Surrogate-model predictions

Within ML-predicted r2SCAN+rVV10, the TiGe₂(111) (Fddd)/Cr₂AlC(0001) (P6₃/mmc) interface is found to have an ideal work of separation (W_sep) of 3.82 J/m². Within ML-predicted r2SCAN+rVV10, the Y₃TaO₇(100) (C222₁)/AlInAs₂(100) (P4̄m2) [zincblende (110)] interface is found to have an ideal work of separation (W_sep) of 1.04 J/m². the Au(110) (Fm3̄m)/Ru₅Si₃(110) (Pbam) interface was studied in ML-predicted r2SCAN+rVV10, where its ideal work of separation (W_sep) equals 3.37 J/m². the Ru₂Si(001) (Pnma)/YSF(0001) (P6₃/mmc) interface was studied in ML-predicted r2SCAN+rVV10 (remark: this method failed a lab check: work of separation), where its ideal work of separation (W_sep) equals 0.65 J/m². Within ML-predicted r2SCAN+rVV10, the Cu(111) (Fm3̄m)/Hf₃Si₂(100) (P4/mbm) interface is found to have an ideal work of separation (W_sep) of 3.18 J/m². the CuAl₂(211) (I4/mcm)/TiW(110) (Fd3̄m) [bcc (110)] interface was studied in ML-predicted r2SCAN+rVV10, where its ideal work of separation (W_sep) equals 3.71 J/m². the NiAl(110) (Pm3̄m)/ScTaO₄(010) (P2/c) interface was studied in ML-predicted r2SCAN+rVV10 (remark: this method failed a lab check: work of separation), where its ideal work of separation (W_sep) equals 1.07 J/m². the SrZnF₄(001) (I4₁/a)/BiFeO₃(112̄0) (R3c) interface was studied in ML-predicted r2SCAN+rVV10, where its ideal work of separation (W_sep) equals 0.94 J/m².